Approximate values from a learned model for materials that may not exist (not simulated directly).

compound  space group  case  method  valence band maximum below the vacuum level [eV]
CaBi₂O₆  P-31m, no. 162  (11-21)-oriented surface, from the bulk band edges  ML-HSE06  8.42
BaSrZn₄O₆  Immm, no. 71  (110)-oriented surface, from the bulk band edges  ML-HSE06  4.94
Li₂HgSiTe₄  I-42m, no. 121  (110)-oriented surface, from the bulk band edges  ML-HSE06  5.79
MgGe2B12  P-3c1  (0001) surface, from the bulk band edges  ML-HSE06  5.90